Machine-learning estimates, not calculations

- Cmcm Y3Ge4(001)/Im-3m Mo(111): estimated r2SCAN+rVV10 ideal work of separation 3.34 J m-2